This document contains no calculations or measurements, only machine-learned estimates of what each named method would give. Some random noise has been added.

Note on interstitial copper located at the SiGe(001)/Ir2Si boundary (remark: an idealized interface): solute segregation energy (energy with the dopant at its preferred interface site less that with it in the semiconductor) with estimated DFT (r2SCAN) is -1.26 eV.
Using estimated DFT (r2SCAN), we find that the segregation energy (negative when the best interface site is more stable than a site inside the semiconductor) for substitutional indium on the Si site at the interface of SiGe(001) with an overlayer of Ni2Si (remark: an idealized interface) is about -1.12 eV.
We report the estimated hybrid DFT (HSE06) interstitial detachment energy (cost of moving the added interstitial far from the cluster, all species neutral) for an extra scandium atom between lattice sites bound to the dopant-decorated vacancy Ga2V in Si-I as about 2.4 eV.
We consider gold at an interstitial site placed at the Ir (fcc)-on-SiGe(110) interface (remark: an idealized interface), for which the estimated DFT (r2SCAN) segregation energy (negative when the best interface site is more stable than a site inside the semiconductor) is -2.15 eV.
At the estimated r2SCAN+rVV10 level, the impurity-modified work of separation for the interface between RuAl(110) and LaScO3(001) containing chlorine at an areal density of 10.7 nm^-2 (remark: this method failed a lab check: a work of adhesion's change between two substrates) is 0.81 J/m^2.
Next is a single ZnSe3V defect in diamond cubic Si (Fd-3m), where estimated hybrid DFT (HSE06) puts the overall cluster binding energy (all species neutral, positive when more stable than the fully separated parts) at 9.99 eV.
Within the estimated hybrid DFT (HSE06) approximation, the Eb for neutral pair from neutral constituents (positive means attraction) for Ni on Si's site next to interstitial B in zinc-blende SiGe (F-43m, an ordered alloy) takes the value 3.3 eV.
Based on estimated r2SCAN+rVV10, the interfacial work of separation for an overlayer of Sn(100) on W2C(111) with an amount of hydrogen equivalent to 2/3 ML at the buried interface (remark: this method has passed no lab check, and failed one on pairs that react) is estimated at 1.6 J/m^2.
The estimated DFT (r2SCAN) number for the energy of segregation (dopant at the optimal interface site minus dopant in the semiconductor) of one platinum atom in an interstitial position at the Si(111) face beneath a layer of Yb3Ge5 (remark: an idealized interface) is -1.9 eV.
This section concerns the La_Ge–C_Ge complex in α-germanium, whose binding energy Eb for neutral pair from neutral constituents (positive if bound) in estimated hybrid DFT (HSE06) is 1.45 eV.
The work of separation (relaxed, with the impurity staying on whichever surface gives the lower energy) that estimated DFT (r2SCAN) assigns to the Au(111)/MoC(10-10) interface after the addition of an amount of nitrogen equivalent to 1.00 ML (remark: not checked against measurements) is about 0.30 J/m^2.
